P63/mmc Sr(0001) on P4/mmm MnIr(101)
functional: ML-r²SCAN+rVV10
remark: this method failed a lab check
interfacial work of separation: 2.31 J m⁻²

BeAl2O4(101) covered by Pd(001)
functional: ML-r²SCAN+rVV10
remark: this method failed a lab check
interfacial work of separation: 1.39 J m⁻²

ScIr/GaN(0001) contact
functional: ML-r²SCAN with HSE06 band edges
remark: this method failed a lab check
electron injection barrier: 0.64 eV

CdBeS2 in Pna2_1
functional: ML-HSE06 hybrid DFT
high-frequency dielectric constant ε∞: 5.13

BaRhO3 in Pm-3m, oxygen diffusion via vacancies, path: the easiest
functional: ML-r²SCAN on a learned potential's paths
diffusion energy barrier: 1.41 eV

Y3SnAs2 in P-3m1, (01-12)-oriented surface
functional: ML-r2SCAN meta-GGA
work function φ: 3.79 eV

ScIn28Ga3O48 in P-1, (11-1)-oriented surface
functional: ML-r2SCAN meta-GGA
surface energy γ: 1.04 J m⁻²

Pd2AlGe in P21, (100) surface
functional: ML-r2SCAN meta-GGA
work function φ: 4.60 eV

amorphous Si76Al24 oxynitride with 38% N
functional: ML-r²SCAN+rVV10
remark: a learned potential made the glass
mass density: 2.77 g/cm³

CaSnO3(001) covered by Nb(110)
functional: ML-r²SCAN+rVV10 with HSE06 band edges
electron injection barrier: 0.11 eV

Pb7AuGa16Te16Se16 in P2
functional: ML-r2SCAN meta-GGA
E_form: -0.54 eV per atom

Mg3InGaSe6 in P4_2/mbc
functional: ML-r2SCAN meta-GGA
hole effective mass mp*: 1.30 m_e

Li4Ca2ThAs4 in Immm, (010)-oriented surface
functional: ML-r2SCAN meta-GGA
ionization potential (IP): 3.79 eV

LuCu6Ta7Zn22 in P-1
functional: ML-r²SCAN+U
bulk modulus: 144 GPa

BaUON2 in P4/mmm
functional: ML-r2SCAN meta-GGA
remark: without LO-TO splitting
highest-frequency Γ mode without LO–TO splitting: 670 1/cm

Cr2CoC in Pnma
functional: ML-r2SCAN meta-GGA
bulk modulus: 185 GPa